{"compound": "orthorhombic RuB₂(110) on top of cubic CdS(111)A", "method": "ML-r2SCAN+rVV10 with HSE06 band edges", "remark": "this method failed a lab check", "electron barrier [eV]": 0.34}